A (101) slab of magnesium cobaltite (I41/a) (from the bulk band edges) was studied in ML-r²SCAN, where its ionization potential equals 4.45 eV.
A (01-12) slab of Y2Si6Se11 (R-3c) (from the bulk band edges) was studied in ML-r²SCAN, where its ionization potential equals 5.80 eV.